Within ML-r²SCAN, amorphous SiO2/HfO2 with an oxide layer of 75% Ce and 25% Sr (remark: a learned potential made the glass; this method failed a lab check; the HfO2 is largely crystalline) is found to have a threshold voltage shift of -0.592 V.

Within ML-r²SCAN, the a-SiO2/a-HfO2 heterostructure with a ternary oxide interlayer of 75 cation% Sr and 25 cation% Zr (remark: a learned potential made the glass; this method failed a lab check; the HfO2 is largely crystalline) is found to have a threshold voltage shift of -0.946 V.

the a-SiO2/a-HfO2 heterostructure with a ternary oxide interlayer of 50 cation% Nb and 50 cation% Ra was studied in ML-r²SCAN (remark: a learned potential made the glass; this method failed a lab check; the HfO2 is largely crystalline), where its threshold voltage shift equals -0.772 V.

Within ML-r²SCAN, an amorphous SiO2/HfO2 gate stack with GeO_x dipole layer (remark: a learned potential made the glass; this method failed a lab check; the HfO2 is largely crystalline) is found to have a threshold voltage shift of -0.060 V.

amorphous SiO2/HfO2 with an oxide layer of 75% Lu and 25% Rb was studied in ML-r²SCAN (remark: a learned potential made the glass; this method failed a lab check; the HfO2 is largely crystalline), where its threshold voltage shift equals -0.685 V.

Within ML-r²SCAN, the a-SiO2/a-HfO2 heterostructure with a ternary oxide interlayer of 75 cation% Ti and 25 cation% Dy (remark: a learned potential made the glass; this method failed a lab check; the HfO2 is largely crystalline) is found to have a threshold voltage shift of -0.125 V.

Within ML-r²SCAN, amorphous SiO2/HfO2 with an oxide layer of 75% B and 25% Ca (remark: a learned potential made the glass; this method failed a lab check; the HfO2 is largely crystalline) is found to have a threshold voltage shift of -0.463 V.

the a-SiO2/a-HfO2 heterostructure with a ternary oxide interlayer of 75 cation% Ce and 25 cation% Y was studied in ML-r²SCAN (remark: a learned potential made the glass; this method failed a lab check; the HfO2 is largely crystalline), where its threshold voltage shift equals -0.459 V.